orthorhombic Ag1 In2 Mg1 Te4 [Fmm2, #42]
functional: ML-r²SCAN+rVV10
ωp,max: 3.6 eV

monoclinic Ga5 Ni1 Si1 Sr2 [P2/m, #10]
functional: ML-r2SCAN
ωp,max: 4.3 eV

tetragonal Au1 Hf1 Ni6 [P4/mmm, #123]
functional: ML-r2SCAN
ωp,max: 3.9 eV

tetragonal La5 O5 P3 Sb2 Zn5 [P4/mmm, #123]
functional: ML-r2SCAN
ωp,max: 1.3 eV

monoclinic Al6 Mg1 Pt4 [C2/c, #15]
functional: ML-r2SCAN
ωp,max: 5.0 eV

monoclinic Sn2 Ti3 V2 [C2/m, #12]
functional: ML-r2SCAN
ωp,max: 1.8 eV

OGa6Ag [P4/mmm]
functional: ML-r2SCAN
ωp,max: 7.7 eV

monoclinic Co2 Zn1 [C2/m, #12]
functional: ML-r2SCAN
ωp,max: 6.5 eV

monoclinic Au6 In3 La1 Mg5 [Pm, #6]
functional: ML-r2SCAN
ωp,max: 5.0 eV

Pt2Ir5AlSi2 [P4/mbm]
functional: ML-r2SCAN
ωp,max: 5.6 eV

rhombohedral Au3 Cu2 Ru4 Zn18 [R3m, #160]
functional: ML-r2SCAN
ωp,max: 3.7 eV

monoclinic La6 Pa5 Te1 [C2/m, #12]
functional: ML-r²SCAN+rVV10
ωp,max: 2.6 eV

YScAg2Ge2 [P3m1]
functional: ML-r2SCAN
ωp,max: 1.7 eV

hexagonal Ni2 Sc1 [P6/mmm, #191]
functional: ML-r2SCAN
ωp,max: 4.6 eV

tetragonal Cr1 Cu1 In2 Pd4 [P4/mmm, #123]
functional: ML-r2SCAN
ωp,max: 4.4 eV

tetragonal B1 Mg1 Ni2 Pt1 [P4/mmm, #123]
functional: ML-r2SCAN
ωp,max: 4.4 eV

rhombohedral Ba1 Ge1 Ir10 Y12 [R3m, #160]
functional: ML-r2SCAN
ωp,max: 2.6 eV

YMn3Pd3Rh [P312]
functional: ML-r2SCAN
ωp,max: 3.3 eV

tetragonal Ag2 Cu1 Y3 [P4/mmm, #123]
functional: ML-r2SCAN
ωp,max: 5.0 eV

hexagonal Co1 Ge1 V2 [P63/mmc, #194]
functional: ML-r2SCAN
ωp,max: 2.8 eV

LaYPd2 [P4/mmm]
functional: ML-r2SCAN
ωp,max: 5.7 eV

Sr2Fe2Cd [P4/mbm]
functional: ML-r2SCAN
ωp,max: 3.1 eV

hexagonal Bi3 Cr2 La3 Rh1 Y6 [P63/mmc, #194]
functional: ML-r²SCAN+rVV10
ωp,max: 2.3 eV

monoclinic Ca3 Co7 Zn4 [C2/m, #12]
functional: ML-r2SCAN
ωp,max: 3.9 eV